Estimates from a network trained on simulations (not first-principles results)

Task: estimate the ML-r2SCAN+rVV10 result for the (01-111) facet of As2S3 [#166] (from the bulk band edges).
Answer: VBM depth below vacuum 5.45 eV